Surrogate-model predictions for possibly hypothetical materials (not first-principles results)

Crystal, Functional, Remark, Hole barrier from the first layer into the second [eV]
BaSn0.5Ti0.5O3–NaSbO3 heterointerface on a (001) Ba0.5Sr0.5Zr0.25Ti0.75O3 substrate, an ML model of a dielectric-dependent hybrid with spin–orbit coupling, this method failed a lab check, 0.33